All results below come from a machine-learned surrogate that estimates what the named method would give; none is a calculation or measurement. Some random noise has been added.

For the Cu (001)/TaN (001) (rock salt type) interface after the addition of C impurities at 1.0e15 cm⁻² (remark: this method has passed no lab check, and failed one on pairs that react), the interfacial work of separation expected from surrogate r²SCAN+rVV10 is 3.0 J/m².
The entry for substitutional B on the Si site at the interface of Pt$_2$Sn$_3$ on Si (110) (remark: an idealized interface) records the surrogate r2SCAN segregation energy (final minus initial energy as the dopant leaves the semiconductor interior for the best interface site) as about -0.32 eV.
The surrogate r2SCAN number for the segregation energy (negative when the best interface site is more stable than a site inside the semiconductor) of Al on the Si sublattice at the boundary between Si (110) and a film of Zn (remark: an idealized interface) is -1.36 eV.
In the case of the CoAl (110)/FeB-type ZrSi (111) junction incorporating 9.0 atoms/nm² of B (remark: not checked against measurements), the relaxed work of separation from surrogate r2SCAN is 3.48 J/m².
The surrogate r2SCAN prediction for the segregation energy per dopant atom of a substitutional Sn atom at the Si (001) face beneath a layer of Cr (remark: an idealized interface) is -0.5 eV.
Surrogate r2SCAN puts the segregation energy (dopant energy at the best interface site minus that inside the semiconductor) for an extra Al atom between lattice sites at the interface of Si (001) with an overlayer of Au (remark: an idealized interface) at about -3.16 eV.
We consider interstitial C next to interstitial S in monoclinic ZrO2 (P21/c), for which the surrogate HSE06 E_bind (positive = bound) for neutral defects is 1.40 eV.
When Zr on Ge's site next to interstitial W in zinc-blende SiGe (F-43m, an ordered alloy) is treated with surrogate HSE06, the E_b (neutral defects, positive = bound) is 1.2 eV.
Checked the surrogate r2SCAN interfacial dopant segregation energy for NbNi$_3$ on Si (001) with the Mn_i defect at the interface (remark: an idealized interface) and got -1.37 eV.
In the case of ML WSe$_2$ with the Ga_W substitutional defect sitting right next to an extra Zr atom on the monolayer, the binding energy (energy released when two neutral defects form a neutral pair) from surrogate HSE06 is 2.5 eV.
